| Compound | Method | Remark | ρ [g/cm^3] |
|---|---|---|---|
| glassy GaSnO<sub>x</sub> (Ga:Sn = 84:16) | ML-r2SCAN+rVV10 | a learned potential made the glass | 5.6 |
| glassy HfZrAlO<sub>x</sub> (Hf:Zr:Al = 59:32:9) | ML-r2SCAN+rVV10 | a learned potential made the glass | 7.8 |
| a-(SiO2)0.718(B2O3)0.179(In2O3)0.103 | ML-r2SCAN+rVV10 | a learned potential made the glass | 2.8 |
| glassy Ga–Ge–Sb–Se (7 at.% Ga, 37 at.% Ge, 26 at.% Sb and 30 at.% Se) | ML-r2SCAN+rVV10 | a learned potential made the glass | 5.3 |
| glassy AlPGeTiO<sub>x</sub> (Al:P:Ge:Ti = 61:18:12:9) | ML-r2SCAN+rVV10 | a learned potential made the glass | 3.2 |
| glassy Si-Nb-O-N (cation ratio Si:Nb = 94:6, N/(N+O) = 0.41) | ML-r2SCAN+rVV10 | a learned potential made the glass | 2.8 |
| glassy SiBMgKO<sub>x</sub> (Si:B:Mg:K = 70:14:9:7) | ML-r2SCAN+rVV10 | a learned potential made the glass | 2.2 |
| glassy gallium zinc indium oxide (Ga<sub>0.53</sub>Zn<sub>0.4</sub>In<sub>0.07</sub>O<sub>1.3</sub>) | ML-r2SCAN+rVV10 | a learned potential made the glass | 5.4 |
| glassy Al-Hf-Ta-O-N (cation ratio Al:Hf:Ta = 49:29:22, N/(N+O) = 0.35) | ML-r2SCAN+rVV10 | a learned potential made the glass | 7.0 |
| glassy Si-Al-O-N (cation ratio Si:Al = 63:37, N/(N+O) = 0.49) | ML-r2SCAN+rVV10 | a learned potential made the glass | 2.9 |
| amorphous Si52Ta48 oxide | ML-r2SCAN+rVV10 | a learned potential made the glass | 4.8 |
| amorphous Te63W37 oxide | ML-r2SCAN+rVV10 | a learned potential made the glass | 6.0 |
| amorphous Hf33Si32Ti29Al6 oxide | ML-r2SCAN+rVV10 | a learned potential made the glass | 5.1 |
| glassy Hf-La-O-N (cation ratio Hf:La = 90:10, N/(N+O) = 0.07) | ML-r2SCAN+rVV10 | a learned potential made the glass | 9.2 |
| glassy YZrHfScO<sub>x</sub> (Y:Zr:Hf:Sc = 36:36:24:4) | ML-r2SCAN+rVV10 | a learned potential made the glass | 6.3 |
| melt-quenched amorphous Co–Zr (79 at.% Co and 21 at.% Zr) | ML-r2SCAN | a learned potential made the glass | 8.3 |